Compound & Symmetry & Theory & Efficiency of an ideal solar cell 0.5 μm thick by direct absorption [%] \\
\hline
Sr$_{7}$GeN$_{6}$ & Pbcn, orthorhombic & ML-r2SCAN shifted to the HSE06 gap & 11.6 \\
TlRhO$_{2}$(OH)$_{2}$ & C2/c, monoclinic & ML-r2SCAN+rVV10 shifted to the HSE06 gap & 19.4 \\
C$_{10}$H$_{7}$Cu$_{3}$I$_{2}$N$_{2}$Zr & C2/m, monoclinic & ML-r2SCAN+rVV10 shifted to the HSE06 gap & 13.2 \\
K$_{2}$Ga$_{2}$As$_{2}$O & C2/m, monoclinic & ML-r2SCAN+rVV10 shifted to the HSE06 gap & 18.0 \\
FrCeAgS$_{3}$ & Cmcm, orthorhombic & ML-r2SCAN+rVV10 shifted to the HSE06 gap & 17.1 \\
Na$_{2}$CaMgSb$_{2}$ & P$\bar{4}$m2, tetragonal & ML-r2SCAN+rVV10 shifted to the HSE06 gap & 20.4 \\
BiCuSe2 & Pnma & ML-r2SCAN shifted to the HSE06 gap with spin–orbit coupling & 21.6 \\
CsKAc2S4O16 & P21/m & ML-r2SCAN shifted to the HSE06 gap & 0.0 \\
MgMn3Cr8O16 & P-4m2 & ML-r2SCAN+U shifted to the HSE06 gap & 0.5 \\
C$_{7}$H$_{8}$BIO$_{3}$ & P$\bar{1}$, triclinic & ML-r2SCAN+rVV10 shifted to the HSE06 gap & 0.0 \\
RbKNa$_{2}$I$_{4}$ & P2/m, monoclinic & ML-r2SCAN shifted to the HSE06 gap with spin–orbit coupling & 0.0 \\
SnMoP$_{2}$O$_{8}$ & C2/c, monoclinic & ML-r2SCAN+U shifted to the HSE06 gap & 15.1 \\
Ra$_{12}$Si$_{3}$GeSe$_{20}$ & Pnma, orthorhombic & ML-r2SCAN+rVV10 shifted to the HSE06 gap & 11.6 \\
UAsCl$_{10}$ & P$\bar{1}$, triclinic & ML-r2SCAN+rVV10 shifted to the HSE06 gap & 1.4 \\
AgMgAlTe$_{3}$ & Cm, monoclinic & ML-r2SCAN+rVV10 shifted to the HSE06 gap & 19.6 \\
K$_{7}$NaLi$_{8}$Pu$_{4}$Te$_{16}$ & P2$_{1}$/c, monoclinic & ML-r2SCAN+rVV10 shifted to the HSE06 gap & 25.5 \\
SrThF$_{6}$ & C2, monoclinic & ML-r2SCAN+rVV10 shifted to the HSE06 gap & 0.0 \\
Cs$_{2}$CdH$_{4}$ & Pnma, orthorhombic & ML-r2SCAN shifted to the HSE06 gap & 0.0 \\
Mo$_{10}$H$_{2}$Br$_{4}$F$_{3}$NO$_{2}$ & P$\bar{1}$, triclinic & ML-r2SCAN+rVV10 shifted to the HSE06 gap & 18.3 \\
Cu$_{2}$NiCl$_{6}$ & C2/m, monoclinic & ML-r2SCAN+U+rVV10 shifted to the HSE06 gap & 4.8 \\
LiCoCl$_{3}$ & P2$_{1}$/m, monoclinic & ML-r2SCAN+U shifted to the HSE06 gap & 0.1 \\
BeSi$_{4}$S$_{9}$ & P4$_{2}$/mnm, tetragonal & ML-r2SCAN shifted to the HSE06 gap & 0.1 \\
AgAlCS4 & I-4 & ML-r2SCAN shifted to the HSE06 gap & 0.7 \\
Ni2PdF6 & P42/mnm & ML-r2SCAN+U shifted to the HSE06 gap & 0.0 \\
YZnSbO & P4/nmm, tetragonal & ML-r2SCAN shifted to the HSE06 gap & 7.3 \\
RuO4 & C2/c & ML-r2SCAN+rVV10 shifted to the HSE06 gap & 0.6 \\
AlTl$_{2}$InGe$_{3}$Te$_{7}$ & I$\bar{4}$, tetragonal & ML-r2SCAN+rVV10 shifted to the HSE06 gap & 24.7 \\
CaFeSnNbO$_{7}$ & Cc, monoclinic & ML-r2SCAN+U shifted to the HSE06 gap & 0.5 \\
YAgOS & R$\bar{3}$m, rhombohedral & ML-r2SCAN shifted to the HSE06 gap & 10.7 \\
NH$_{4}$CaCl$_{3}$ & R3m, rhombohedral & ML-r2SCAN shifted to the HSE06 gap with spin–orbit coupling & 0.0 \\
RbLiRuCl$_{6}$ & P$\bar{3}$1c, trigonal & ML-r2SCAN+rVV10 shifted to the HSE06 gap & 17.6 \\
La$_{2}$Hf$_{3}$BiSb$_{3}$O$_{15}$ & P1, triclinic & ML-r2SCAN shifted to the HSE06 gap & 0.4 \\